Estimates, from a fitted model

We study CaBi6As4O20, whose ML-estimated volume per atom V₀ is 14.3 Å³.

We study Ce0.7Tm0.3O1.885 (cerium thulium oxide), whose ML-estimated band gap is 3.2 eV.